Surrogate-model predictions

{"formula": "I4/mmm K2HgO2(001) on Fm-3m Na2S(111)", "xc": "ML-predicted r²SCAN+rVV10", "work of separation (WoS) [J/m²]": 0.5}
{"formula": "Ca(111) on CoSi2(111) (fluorite structure)", "xc": "ML-predicted r²SCAN+rVV10", "remark": "this method has passed no lab check, and failed one on pairs that react", "interfacial cleavage energy [J/m²]": 2.9}
{"formula": "cubic SrTe(100) deposited on cubic RuGe(100)", "xc": "ML-predicted r²SCAN+rVV10", "work of separation (WoS) [J/m²]": 1.4}
{"formula": "tetragonal TiGa3(112) deposited on fcc Rh(110)", "xc": "ML-predicted r²SCAN+rVV10", "work of separation (WoS) [J/m²]": 4.4}
{"formula": "rhombohedral Bi(0001) deposited on orthorhombic Ni2Ge(101)", "xc": "ML-predicted r²SCAN+rVV10", "work of separation (WoS) [J/m²]": 1.1}
{"formula": "fcc Au(100) deposited on rhombohedral La4Ti3O12(0001)", "xc": "ML-predicted r²SCAN+rVV10", "remark": "this method failed a lab check: work of separation", "work of separation (WoS) [J/m²]": 0.7}
{"formula": "orthorhombic PtSi(100) deposited on tetragonal CuBSe2(101)", "xc": "ML-predicted r²SCAN+rVV10", "remark": "this method failed a lab check: work of separation", "work of separation (WoS) [J/m²]": 1.6}
{"formula": "Fd-3m NdPt2(111) on P63/mmc Re(0001)", "xc": "ML-predicted r²SCAN+rVV10", "work of separation (WoS) [J/m²]": 4}
{"formula": "AuCu3-type TmIn3(110) deposited on perovskite CaSnO3(001)", "xc": "ML-predicted r²SCAN+rVV10", "remark": "this method failed a lab check: work of separation", "work of separation (WoS) [J/m²]": 2}
{"formula": "Ce(111)–Zr-terminated aluminium diboride-structured ZrB2(0001) interface", "xc": "ML-predicted r²SCAN+rVV10", "remark": "this method has passed no lab check, and failed one on pairs that react", "interfacial cleavage energy [J/m²]": 3}
{"formula": "fcc Th(100) deposited on anti-Ruddlesden-Popper Ca4P2O(001)", "xc": "ML-predicted r²SCAN+rVV10", "remark": "this method failed a lab check: work of separation", "work of separation (WoS) [J/m²]": 1}
{"formula": "anti-ThCr2Si2-type Gd2BiO2(001) deposited on orthorhombic Bi2TeO5(100)", "xc": "ML-predicted r²SCAN+rVV10", "remark": "this method failed a lab check: work of separation", "work of separation (WoS) [J/m²]": 2.8}
{"formula": "bcc Ta(110) deposited on cubic PtSn2(110)", "xc": "ML-predicted r²SCAN+rVV10", "work of separation (WoS) [J/m²]": 3.4}
{"formula": "Pm-3m Ni3Si(111) on I4/mmm In(110)", "xc": "ML-predicted r²SCAN+rVV10", "work of separation (WoS) [J/m²]": 2.3}
{"formula": "Td-WTe2(001) deposited on monoclinic BeP2(11-1)", "xc": "ML-predicted r²SCAN+rVV10", "remark": "this method failed a lab check: work of separation", "work of separation (WoS) [J/m²]": 0.3}
{"formula": "Td-WTe2(001) deposited on rhombohedral Ca2Pt3O8(0001)", "xc": "ML-predicted r²SCAN+rVV10", "remark": "this method failed a lab check: work of separation", "work of separation (WoS) [J/m²]": 0.5}